Estimates for ideal, clean interfaces

ML-r2SCAN+rVV10 run on Pm-3m RuAl(100) on Pnma SrSnO3(010) (remark: this method failed a lab check: work of separation) finished: work of separation = 3.09 J/m^2